Estimates, from a fitted model

For each compound: ML-estimated linear thermal expansion coefficient [10⁻⁶/K]; ML-estimated formation energy [eV/atom]; ML-estimated modulus of compression [GPa]; ML-estimated volume per atom [Å³]
Ni0.98Fe0.02O: 11.0, -1.26, 191, 9.10
Fe₀.₂₄Ni₀.₇₆: 11.4, -0.11, 183, 11.14
Sc₀.₈₇Zr₀.₁₃Al₃: 15.4, -0.48, 90, 17.41
Au2Sn2O7: 7.0, -1.02, 140, 12.53
Zr₅GeB₂: 8.4, -0.76, 136, 17.31
Mn₅In₃: 18.6, -0.02, 75, 17.00
NaYb(WO4)2: 9.8, -2.73, 118, 12.25
Ba₂.₇Sr₀.₃MgTa₂O₉: 9.1, -3.34, 140, 13.68
CoCuS₂: 8.8, -0.46, 98, 16.05
TiMn₂Al: 14.0, -0.39, 115, 14.15
Mn₀.₉₉Fe₀.₀₁ (Im3̄m): 17.8, -0.04, 142, 12.19
NdSbO₄: 7.7, -2.66, 145, 13.46
CsBiO₂: 24.3, -1.44, 24.2, 23.7
TiAgAsO5: 7.8, -1.91, 90, 12.70
Ga₃Pb₄ClO₈: 11.8, -1.63, 61, 16.46
LaAs₃O₉: 7.6, -2.00, 82, 13.63